Ba-Ag-Zn compound BaAg₄Zn₄ (I4/m, tetragonal) by ML-r2SCAN meta-GGA → absorptance averaged over the solar spectrum in the opaque limit 26.3 %
Cu13Pt3Pb4Au4 (Amm2) by ML-r2SCAN meta-GGA → absorptance averaged over the solar spectrum in the opaque limit 30.6 %
Nb4CN3 (I41/amd) by ML-r2SCAN meta-GGA → absorptance averaged over the solar spectrum in the opaque limit 21.2 %
Pd₁₂Ge₃Bi (P4/mmm, tetragonal) by ML-r2SCAN meta-GGA → absorptance averaged over the solar spectrum in the opaque limit 36.1 %
Tb₂Y₉Mg₃Ga₅Cu₃ (P-4m2, tetragonal) by ML-r2SCAN meta-GGA → absorptance averaged over the solar spectrum in the opaque limit 43.3 %
CaNb₄O₆ (calcium niobium oxide) (P4/mmm, tetragonal) by ML-r2SCAN meta-GGA → absorptance averaged over the solar spectrum in the opaque limit 57.0 %
Ti-Pd-Pt-Ni compound TiPdPtNi (I-4m2, tetragonal) by ML-r2SCAN meta-GGA → absorptance averaged over the solar spectrum in the opaque limit 40.3 %
HfZr2TiSi2N6 (Ima2) by ML-r2SCAN meta-GGA → absorptance averaged over the solar spectrum in the opaque limit 53.4 %